| compound | space group | method | energy of formation [eV/atom] |
|---|---|---|---|
| BaLaSi4N7 | P63mc | ML-DFT (r2SCAN) | -1.38 |